Estimates, from a fitted model

# ML-estimated band-gap energy [eV]; ML-estimated highest zone-center phonon frequency [cm-1]; ML-estimated Debye temperature [K]
Tl3AsSe1.2O1.8 is 1.48, 602, 122
S0.9Te0.1 is 2.27, 473, 179
HgS0.7O0.3 is 1.83, 530, 134
CdInSb0.98As0.02Se is 0.60, 200, 187
Y3B(SO)3 is 2.69, 1060, 380
Sn0.8In0.2Bi2Te4 is 0.25, 146, 151
In2ClN3 is 2.15, 936, 333
Sb0.6Pr1.4Te3 is 0.39, 156, 199
SrB2Te4 is 1.52, 714, 174
Ga7AlSb8 is 0.86, 317, 273
Yb4Zn3Cd5Si3S20 is 2.59, 531, 262
LiZnFe0.2B0.8O3 is 2.92, 1166, 507
Ag0.2Na0.8Cl is 5.03, 191, 257
FeAl0.1B0.9O3 is 2.44, 1230, 674
CeP1.97Hf0.03GdS8 is 2.62, 569, 265
K3In2Cl9 is 4.51, 310, 173